Estimated by a model fitted to DFT

ML-predicted HSE06 hybrid DFT predicts that Ta on Hf's site next to interstitial Ni in monoclinic HfO2 (P21/c) (remark: shallow levels aren't counted) has a (1+/0) thermodynamic transition level above the valence band edge of 4.41 eV. estimated HSE06 hybrid DFT predicts that the Zr–Na complex (ZrAl–NaAl) in wurtzite aluminum nitride (remark: shallow levels aren't counted) has a (0/1−) thermodynamic transition level above the valence band edge of 1.24 eV.